crystal	symmetry	system	functional	E_form [eV]
Cu2ZnSnO4	C2/m	neutral O vacancy, O-rich	ML-r2SCAN meta-GGA	3.75
Sr4Ga2O7	P21/c	V_Ga^0, Ga-rich growth conditions	ML-r2SCAN meta-GGA	7.20
BaFe2Se4	I422	V_Ba^0, Ba-rich growth conditions	ML-r2SCAN meta-GGA	6.64
Zn2SnTe4	I-42m	V_Te^0, Te-rich growth conditions	ML-r2SCAN+rVV10	1.60
CsGaTeSe	C2/c	neutral Te vacancy, Te-rich	ML-r2SCAN meta-GGA	2.26
GdV4P2	P42/mnm	v_P^0, P-rich growth conditions	ML-r2SCAN meta-GGA	4.77
calcium monoaluminate (CaAl2O4)	Pnma	V_O^0, O-rich growth conditions	ML-r2SCAN+U	7.38
Ba4Al3Sn	Pmm2	V_Sn^0, Sn-rich growth conditions	ML-r2SCAN meta-GGA	2.40
Cu55Au4Si7	P-1	V_Si^0, Si-rich growth conditions	ML-r2SCAN meta-GGA	0.94
silver pyrotungstate (Ag2W2O7)	P-1	V_O^0, O-rich growth conditions	ML-r2SCAN meta-GGA	3.86
YHgHf2N2	P63/mmc	V_N^0, N-rich growth conditions	ML-r2SCAN meta-GGA	4.60
Cu2CdSiSe4	I-42m	neutral Cd vacancy, Cd-rich	ML-r2SCAN+rVV10	1.50